Estimates, from a fitted model

# ML-estimated bulk modulus K [gigapascals]; ML-estimated mean atomic volume [Å³]; ML-estimated total thermal conductivity [W m⁻¹ K⁻¹]
TbNiSi | 110, 17.2, 11.3
Ba3Ge2O7 | 70, 17.5, 2.15
RbHg(NO3)Cl2 (No. 194) | 16.9, 20, 0.59
NiH5SeClO5 | 33.3, 10.8, 1.60
P4O5 | 16.3, 15.4, 5.5
Mg3Ga2Si3O12 | 163, 9.7, 3.99
K6Rb2Ca3C7O21 | 42.3, 14.5, 1.32
SrCu2Se2 | 59, 21, 1.29
LaNi4Sb12 (No. 204) | 85, 23, 10.5
K6Na3Sm2H18N11 | 25.2, 13.1, 1.61
Mn0.9Dy0.1SnIr | 134, 18.7, 7.6
RuS1.764O0.196 | 189, 14.5, 12.3
NdSi0.85P0.15Ru2C | 170, 15.4, 12.0
HfNbFe | 166, 16.7, 10.1
Zn3S2 | 66, 18.9, 1.82
Zn3Ir(CN)3 | 74, 14.6, 3.39
KCdMg2F7 | 69, 13.2, 2.33
Ta0.1W0.9B | 358, 10.4, 35.9
Cu0.85Ca0.15 | 96, 14.8, 119
Ni0.57Au0.43 | 175, 13.5, 49.3
Mo5SiBi2 | 168, 17.6, 11.7
V3O2 | 212, 10.2, 11.9
AgAl(SiO3)2 | 126, 11.0, 2.81
ordered Al0.8Ga0.2 | 76, 17.1, 120
Ni2B29 | 219, 7.2, 59
VP0.97As0.03O5 (No. 9) | 48.6, 12.0, 4.49
Zr6O5 | 190, 13.3, 10.6
F2 | 4.01, 15.2, 2.33
Tb5SiC2 | 80, 22, 2.78
AlNMo | 227, 11.5, 17.1
CaY2O4 | 121, 13.8, 2.91
Zr3P6Te2O27 | 64, 13.7, 3.74